Machine-learning estimates, not calculations

- wurtzite AlN (P63mc), In at an Al site paired with a H_i interstitial: estimated HSE06 energy lowering upon pairing, In_Al(0) + H_i(+1) → In_Al–H_i(+1) 0.16 eV
- low quartz (SiO2), Ca-on-Si substitution adjacent to one P atom in place of a host Si atom: ML-predicted HSE06 neutral-state association energy 5.99 eV